## Mg-Rh compound MgRh3 [Pm-3m, cubic], (111) surface
ML-RPBE results
*CO adsorption energy ΔE from RPBE: -1.97 eV

## zirconium selenide Zr2Se3 [P2_1/m, monoclinic], (21-1) surface
an ML model of the study of adsorption in HSE06 (starting from r2SCAN's structures) results
HSE06 adsorption energy of Cl: -1.48 eV

## Fe-Ti-In compound Fe2TiIn [R-3m, rhombohedral], (0001) surface
an ML model of the study of adsorption in HSE06 (starting from r2SCAN's structures) results
HSE06 adsorption energy of O: -0.51 eV

## Co3Se8 [R-3], (0001) surface
ML-RPBE results
RPBE adsorption energy of H: -0.09 eV

## (110)-oriented In10Ge2S19 surface [Cmc2_1, orthorhombic]
an ML model of the study of adsorption in HSE06 (starting from r2SCAN's structures) results
energy of adsorption of OH from the Heyd–Scuseria–Ernzerhof (HSE06) functional: 0.93 eV

## Mn-Pt compound MnPt5 [Cmmm, orthorhombic], (010) surface
ML-RPBE results
RPBE adsorption energy of H: -0.36 eV

## lanthanum zinc gallium sulfide LaZn4GaS6 [C222, orthorhombic], (101) surface
ML-RPBE results
RPBE adsorption energy of Cl: -0.76 eV

## lanthanum molybdenum oxide La2MoO6 [P321, trigonal], (10-11) surface
ML-RPBE results
RPBE adsorption energy of H: -0.56 eV

## zirconium palladium nitride Zr3PdN [Cmcm, orthorhombic], (110) surface
ML-BEEF-vdW, on RPBE's structures results
H adsorption energy (BEEF-vdW): -0.92 eV

## U-Ni-V compound UNiV [P-62m, hexagonal], (11-21) surface
ML-r2SCAN results
hydrogen adsorption energy calculated with the r²SCAN functional: -0.95 eV

## La-Pd-Al compound La3Pd4Al7 [C2/m, monoclinic], (112) surface
ML-RPBE results
RPBE adsorption energy of O: -2.16 eV

## hafnium iron carbide Hf6Fe2C [P-3m1, trigonal], (01-13) surface
ML-RPBE results
RPBE adsorption energy of N: -2.74 eV

## W-Rh-Ir compound WRh2Ir [Amm2, orthorhombic], (013) surface
ML-r2SCAN results
oxygen adsorption energy calculated with the r²SCAN functional: -1.13 eV

## Co-Al compound CoAl3 [Cmce, orthorhombic], (100) surface
an ML model of the study of adsorption in HSE06+D4 (starting from r2SCAN+rVV10's structures) results
HSE06-D4 adsorption energy of CO: -1.54 eV

## Ag-Cr compound AgCr2 [Fd-3m, cubic], (311) surface
ML-r2SCAN results
hydrogen adsorption energy calculated with the r²SCAN functional: -0.65 eV

## Zr2Ni2Pd [Immm], (103) surface
an ML model of the study of adsorption in HSE06 (starting from r2SCAN+rVV10's structures) results
HSE06 adsorption energy of O: -2.20 eV

## calcium selenide CaSe [P2_13, cubic], (100) surface
ML-r2SCAN results
oxygen adsorption energy calculated with the r²SCAN functional: 1.10 eV

## zirconium nickel silicide ZrNi3Si2 [C2/m, monoclinic], (11-3) surface
ML-RPBE results
RPBE adsorption energy of H: -0.63 eV

## CaRuRhB2 [I-4m2], (1110) surface
ML-r2SCAN results
oxygen adsorption energy calculated with the r²SCAN functional: -1.70 eV

## lanthanum aluminum telluride LaAl3Te6 [P6_422, hexagonal], (11-20) surface
an ML model of the study of adsorption in HSE06+D4 (starting from r2SCAN's structures) results
energy change on sulfur adsorption using the HSE06 hybrid functional with Grimme's D4 dispersion: -0.64 eV

## ZrSc2UMoOsC6 [P1], (2-21) surface
ML-RPBE results
*CH3 adsorption energy ΔE from RPBE: 0.21 eV

## (100)-oriented Sb2Mg2Zn3Sn surface [P-4m2, tetragonal]
ML-RPBE results
RPBE adsorption energy of H: 0.18 eV

## calcium bismuth arsenide Ca2Bi3As [Fmmm, orthorhombic], (111) surface
ML-r2SCAN results
hydrogen adsorption energy calculated with the r²SCAN functional: 0.10 eV

## (10-10)-oriented Ni6Si2Al surface [P-62m, hexagonal]
ML-RPBE results
*CO adsorption energy ΔE from RPBE: -1.55 eV